Within ML-hybrid DFT (HSE06), Ca3SnO5 (P63mc) is found to have an estimated band gap Eg of 3.29 eV.
Within ML-r2SCAN with HSE06 band edges, F(O) in Al4TiO8 (C2/m) (optimal growth conditions for forming the defect) (remark: further charges may be stable) is found to have a formation energy with the Fermi level at midgap of -1.41 eV.
β-In0.5Ga1.5O3/β-Al0.75In0.5Ga0.75O3 on β-Al0.75In0.25GaO3(010) was studied in an ML model of a dielectric-dependent hybrid with spin–orbit coupling (remark: this method failed a lab check), where its VBO (β-In0.5Ga1.5O3 − β-Al0.75In0.5Ga0.75O3) equals 0.01 eV.
Within ML-DFT (r2SCAN), AsS2 (C2/m) is found to have a r2SCAN high-frequency relative permittivity of 11.5.
The (10-10) surface plane of indium sulfide (In2S3) (P61) (from the bulk band edges) was studied in ML-r2SCAN+rVV10, where its ionization potential (IP) equals 6.41 eV.
Within ML-DFT (r2SCAN), the Ag host with Br solute at T = 750 K is found to have a grain boundary segregation free energy of -0.50 eV.
Within ML-DFT (r2SCAN), Cr and Zn on each other's sites in SrPt2ZnCr (I-4m2) (charge: 0) is found to have a ΔE for site exchange of a nearby atom pair of 0.41 eV.
Within ML-DFT (r2SCAN), the (10-10) surface of Bi2MgSnO6 (R3) is found to have a surface energy per unit area of 0.94 J/m^2.
Within ML-r2SCAN+rVV10, a-As–Sb–Se (22 at.% As, 20 at.% Sb and 58 at.% Se) (remark: a learned potential made the glass) is found to have a density ρ of 4.84 g/cm^3.
Ni3PtGa2 (Cmmm) was studied in ML-DFT (r2SCAN), where its estimated band gap Eg equals 0.00 eV.
a-Zr0.51Sc0.27Hf0.15Al0.07Ox was studied in ML-DFT (r2SCAN) (remark: a learned potential made the glass), where its static relative permittivity εr equals 21.5.
Within ML-r2SCAN+rVV10 with HSE06 band edges, Pa-3 PtAs2 (100)/I-4 ZnAl2Te4 (001), lattice match 2 is found to have a VBO (PtAs2 − ZnAl2Te4) of 0.50 eV.
amorphous Si83Y12La5 oxynitride with 5% N was studied in ML-DFT (r2SCAN) (remark: a learned potential made the glass), where its energy of formation per atom equals -2.93 eV per atom.
GaTh2S4 (Fd-3m) was studied in ML-DFT (r2SCAN), where its formation enthalpy equals -1.72 eV per atom.
Within ML-r2SCAN+rVV10, Pm-3n Nb3Ge (100)/Fd-3m MgAl2O4 (111) (remark: this method failed a lab check) is found to have a work of separation (WoS) of 3.23 J/m^2.
YCuFeO4 (P3) was studied in ML-r2SCAN+U, where its estimated band gap Eg equals 1.16 eV.